Machine-learning estimates, not calculations

WS2, Cl(i) with charge -1, bulk 2H
functional: ML-estimated HSE06
migration enthalpy: 1.1 eV

LaAlO3, mobile interstitial In in charge state +3, rhombohedral
functional: ML-predicted HSE06
diffusion barrier: 1.46 eV

ZnO, B_Zn–V_Zn complex with charge -1, wurtzite
functional: ML-estimated r2SCAN
rate-limiting migration barrier: 1.85 eV

Y3Al5O12, mobile interstitial B [+1], garnet
functional: ML-predicted r2SCAN
kinetic barrier to long-range diffusion: 1.31 eV

germanium, C atom at an interstitial site in charge state +2
functional: ML-r2SCAN
rate-limiting migration barrier: 0.67 eV

bixbyite Y2O3, diffusing S interstitials carrying total charge -2
functional: ML-predicted r2SCAN
long-range migration barrier: 1.73 eV